Estimated by a model fitted to DFT

At the ML-predicted r²SCAN+rVV10 level, AgI(110)/Cu<sub>3</sub>TaSe<sub>4</sub>(110) shows a work of separation of 0.5 J/m².
At the ML-predicted r²SCAN+rVV10 level, TaC(100)/Bi<sub>3</sub>Se<sub>4</sub>(0001) shows a work of separation of 1.3 J/m².
According to ML-predicted r²SCAN+rVV10, CrB(111)/Ni<sub>3</sub>S<sub>2</sub>(10-11) has a work of separation of 2.3 J/m².
According to ML-predicted r²SCAN+rVV10, Pd(100)/MoSe<sub>2</sub>(0001) (remark: this method failed a lab check: work of separation) has a work of separation of 1.5 J/m².